Surrogate-model predictions

{"compound": "Imma Zn2SnO4(100) [spinel (110)] on F-43m ScNiSb(110)", "method": "ML-r²SCAN+rVV10", "interfacial work of separation [J m-2]": 2.42}
{"compound": "cubic Mo3Ga (100) covered by cubic RuAl (111)", "method": "ML-r²SCAN+rVV10", "interfacial work of separation [J m-2]": 5.49}
{"compound": "hexagonal InN (11-20) covered by orthorhombic BaPdS2 (110)", "method": "ML-r²SCAN+rVV10", "interfacial work of separation [J m-2]": 0.93}
{"compound": "tetragonal La2Pd2O5 (100) covered by orthorhombic HfSi (001)", "method": "ML-r²SCAN+rVV10", "remark": "this method failed a lab check: work of separation", "interfacial work of separation [J m-2]": 1.99}